Rough figures, taken from calculations and perturbed at random.

Our approximate HSE06 estimate of the pair binding energy (Mg_Al⁻ + Mg_Al⁻ → (Mg_Al–Mg_Al)²⁻, positive means attraction) for a magnesium–magnesium defect pair (MgAl–MgAl) in rhombohedral LaAlO3 is -0.75 eV.
The approximate r2SCAN (VASP, on a learned potential's structure, cutoff ev: 450, mesh ang: 32, semicore: True) result for the segregation energy per point defect of a Σ5(310) grain boundary in Mo with C in hole 1 is -2.7 eV.
For a system consisting of the In0.5Ga0.5P/GaAs(001) heterojunction, the approximate HSE06 valence band offset Ev(In0.5Ga0.5P) − Ev(GaAs) is -0.40 eV.
Applied to a fluorine–nitrogen defect pair (FO–NO) in InGaZnO4 (P2/m, No. 10, compositionally ordered alloy), approximate PBE0 gives the (+/0) level relative to the valence band maximum as 2.57 eV.
This section concerns a substitutional Ge impurity (Al or Ga site) at the Al0.5Ga0.5As/GaAs(001) interface (1.56×10¹⁴ cm⁻²), whose interface segregation energy with respect to a bulk-like site in GaAs in approximate r²SCAN is about 0.0 eV.
The table lists the approximate r2SCAN+rVV10 with HSE06 band edges valence band offset Ev(In2Se3-oct) − Ev(SnSb2Te4) for a vertical SnSb2Te4/In2Se3-oct heterostructure of monolayers (remark: unreliable, as it has next to no gap; this method failed a lab check: barrier for holes) as -1.62 eV.
In the approximate HSE06 description of the lanthanum vacancy (VLa) in hexagonal La2O3 (P-3m1, No. 164), the metastable (2-/3-) level relative to the valence band maximum is about 0.86 eV.
The predicted interfacial work of separation for R-3m RbTmS2(10-14) on R-3m Ba3V2O8(01-12), using approximate r2SCAN+rVV10, is about 0.79 J/m^2.
The approximate r2SCAN+rVV10 with HSE06 band edges functional places the valence band offset Ev(SnSe) − Ev(RbNdSe2) for Cmcm SnSe(010) on R-3m RbNdSe2(10-11) (remark: 4f levels left out) at 1.43 eV.
In the case of interstitial boron diffusion in hexagonal La2O3 (charge state +3) (remark: The lowest form's or the saddle's largest moves, in the smaller cell and then in HSE06, add up to over 0.8 Å, so HSE06's value is less sure), the migration energy in the (0 0 1) plane from approximate r²SCAN is about 0.94 eV.
With exchange and correlation described by approximate HSE06, the valence band offset Ev(In0.5Al0.5P) − Ev(In0.5Ga0.5P) for the In0.5Al0.5P/In0.5Ga0.5P(001) heterojunction is about -0.31 eV.
Q: What is the approximate r2SCAN+rVV10 interfacial work of separation for ZrB2(10-11) on a Hf2Te(001) substrate? A: about 1.85 J/m^2.
For the valence band offset Ev(Si0.875Ge0.0625Sn0.0625) − Ev(Si0.34375Ge0.65625) for a Si0.875Ge0.0625Sn0.0625/SiGe (65.625% Ge) heterostructure (substrate: Si0.40625Ge0.59375(001)), the approximate HSE06 + spin-orbit coupling value is -0.4 eV.
For a Σ11(332) GB in Cu with interstitial C (site 1) and substitutional O (open site), we find the approximate r2SCAN (VASP, on a learned potential's structure, cutoff ev: 450, mesh ang: 32) segregation energy per point defect to be about -0.66 eV.
Modelling the MnGa(001)/Si3Ge(110) [diamond structure (100)] interface (remark: this method failed a lab check: a barrier's change between two metals on one substrate) with approximate r2SCAN+rVV10 with HSE06 band edges, one finds that the ΦBn is about 0.51 eV.
This section concerns Li as an interstitial at the interface of Ge on Si0.25Ge0.75(001) (1.59×10¹⁴ per cm²) (remark: the alloy is an ordered stand-in), whose segregation energy from bulk Ge in approximate HSE06 is about 0.0 eV.
Based on approximate HSE06, the metastable (4-/5-) level's depth below the conduction band minimum for a nitrogen–silicon defect pair (NO–SiHf) in ferroelectric orthorhombic HfO2 is estimated at 0.28 eV.
